Machine-learning estimates, not calculations

AgLaOS(001) [P4/nmm] grown on Cu2CdSnTe4(001) [I-42m] was studied in ML-r2SCAN+rVV10, where its separation work equals 0.91 J m⁻².
Within ML-r2SCAN+rVV10, FeAs2(101) [Pnnm] grown on SnSe(010) [Cmcm] is found to have a separation work of 1.2 J m⁻².
Within ML-r2SCAN+rVV10, C(0001) [P6_3/mmc] grown on KSnAs(10-10) [P6_3mc] (remark: this method failed a lab check: work of separation) is found to have a separation work of 0.34 J m⁻².
Within ML-r2SCAN+rVV10, CoAl(110) on TiO2-ended SrTiO3(001) (cubic perovskite structure) (remark: this method failed a lab check: a work of adhesion's change between two substrates) is found to have an ideal work of separation (W_sep) of 1.48 J m⁻².
Within ML-r2SCAN+rVV10, F-43m YPtSb(110) on F-43m TiNiSn(110) is found to have a separation work of 2.3 J m⁻².
LiF(100) [Fm-3m] grown on PbSe(100) [Fm-3m] was studied in ML-r2SCAN+rVV10, where its separation work equals 0.3 J m⁻².
Within ML-r2SCAN+rVV10, F-43m InAs(110) on R-3m NaInSe2(10-14) is found to have a separation work of 0.47 J m⁻².
Within ML-r2SCAN+rVV10, HoRh(110) [Pm-3m] grown on Zr(10-10) [P6_3/mmc] is found to have a separation work of 3.12 J m⁻².
Pb(111) bonded to ZnF2(100) was studied in ML-r2SCAN+rVV10 (remark: this method has passed no lab check, and failed one on pairs that react), where its ideal work of separation (W_sep) equals 0.37 J m⁻².
Fm-3m Ni(111) on Fm-3m KH(100) was studied in ML-r2SCAN+rVV10 (remark: this method failed a lab check: work of separation), where its separation work equals 0.79 J m⁻².
TaSi2(0001) [P6_422] grown on CsF(110) [Fm-3m] was studied in ML-r2SCAN+rVV10 (remark: this method failed a lab check: work of separation), where its separation work equals 0.9 J m⁻².
LaMg3(110) [Fm-3m] grown on TbMg(110) [Pm-3m] was studied in ML-r2SCAN+rVV10, where its separation work equals 1.8 J m⁻².
TiAl(101) [P4/mmm] grown on NbSi2(0001) [P6_222] was studied in ML-r2SCAN+rVV10, where its separation work equals 4.15 J m⁻².
Within ML-r2SCAN+rVV10, Fm-3m Ni(100) on Fm-3m LaN(100) (remark: this method failed a lab check: work of separation) is found to have a separation work of 1.9 J m⁻².
V3Ge(110) [Pm-3n] grown on Al(110) [Fm-3m] was studied in ML-r2SCAN+rVV10, where its separation work equals 4.53 J m⁻².
Within ML-r2SCAN+rVV10, P-1 Mg2V2O7(001) on P-31m BaSb2O6(10-11) is found to have a separation work of 0.92 J m⁻².
P-62m CaAgAs(10-10) on Fd-3m Gd2Sn2O7(110) was studied in ML-r2SCAN+rVV10, where its separation work equals 1.15 J m⁻².
Within ML-r2SCAN+rVV10, Nb3Si2(100) [P4/mbm] grown on Y2GeO5(10-1) [C2/c] (remark: this method failed a lab check: work of separation) is found to have a separation work of 1.96 J m⁻².
Within ML-r2SCAN+rVV10, Ba2PdF6(100) [Cmce] grown on Ba3P4(100) [Fdd2] is found to have a separation work of 1.61 J m⁻².
Within ML-r2SCAN+rVV10, In(001) [I4/mmm] grown on Re(10-11) [P6_3/mmc] is found to have a separation work of 3.04 J m⁻².
Within ML-r2SCAN+rVV10, GeTe(100) [Fm-3m] grown on BaS3(001) [P-42_1m] is found to have a separation work of 0.31 J m⁻².
Within ML-r2SCAN+rVV10, Zr5Al3C(10-10) [P6_3/mcm] grown on ThP(100) [Fm-3m] is found to have a separation work of 1.8 J m⁻².
Within ML-r2SCAN+rVV10, La(111) on B-ended AlB2(0001) (aluminium diboride structure) (remark: this method has passed no lab check, and failed one on pairs that react) is found to have an ideal work of separation (W_sep) of 3.74 J m⁻².
Within ML-r2SCAN+rVV10, AuZn(110) [Pm-3m] grown on PtS(101) [P4_2/mmc] (remark: this method failed a lab check: work of separation) is found to have a separation work of 1.67 J m⁻².